Estimates, from a fitted model

# ML-estimated α_L [10⁻⁶/K]
Ba3As2 | 17
CoVO4 | 9
Er2Mn2FeH12 | 16
MnSi2 | 11
In2Ti2O7 (C2/m) | 4.2
SrGeF6 (Fm-3m, #225) | 6.0
HgSe0.69S0.31 (F-43m, #216) | 5.2
Mg3Ga4Te2Se11 | 11
PrCu0.65Sn1.35 | 14
AgBiNi2F8 | 15
TaCo2.4Ni0.6 | 9